formula & space group & case & method & remark & VBM depth below vacuum [eV] \\
\hline
CeMgNiF8 & C2/m, no. 12 & (021) surface plane, from the bulk band edges & ML-r2SCAN+U & - & 8.74 \\
RbNdMgGe2S4 & P-1, no. 2 & (001) surface plane, from the bulk band edges & ML-HSE06 & 4f levels left out & 2.88 \\
KSrPO4 & Pnma & (101) surface, from the bulk band edges & ML-r²SCAN & - & 5.61 \\
CuZnP2O7 & C2 & (112) surface, from the bulk band edges & ML-HSE06 & - & 8.99 \\
CaAlGeN3 & P21, no. 4 & (001) surface plane, from the bulk band edges & ML-r²SCAN & - & 5.28 \\
MgCdHfTe4 & I-4, no. 82 & (512) surface plane, from the bulk band edges & ML-HSE06 & - & 6.13 \\
PbF2 & I4/mmm, no. 139 & (110) surface plane, from the bulk band edges & ML-r2SCAN+rVV10 & - & 6.55 \\
K2TcBr5Cl & I4mm, no. 107 & (101) surface plane, from the bulk band edges & ML-HSE06 & - & 6.92 \\
SrCaMg2H8 & P1, no. 1 & (011) surface plane, from the bulk band edges & ML-r²SCAN & - & 5.27 \\
Nd2BeO4 & Pna21, no. 33 & (110) surface plane, from the bulk band edges & ML-HSE06 & 4f levels left out & 5.83 \\
CaHf7O15 & P1, no. 1 & (011) surface plane, from the bulk band edges & ML-HSE06 & - & 7.28 \\
CsLi2S3 & Cmcm, no. 63 & (130) surface plane, from the bulk band edges & ML-HSE06 & - & 4.67 \\
GaMoSnO6 & P3m1, no. 156 & (11-20) surface plane, from the bulk band edges & ML-HSE06 & - & 7.13 \\
SbO(AsO4) & C2/c, no. 15 & (10-1) surface plane, from the bulk band edges & ML-r²SCAN & - & 9.25 \\
K2NiF6 & P-1, no. 2 & (010) surface plane, from the bulk band edges & ML-r²SCAN & - & 8.15 \\
Y4Mn2V3Se10 & Cmcm & (010) surface, from the bulk band edges & ML-HSE06 & - & 5.46 \\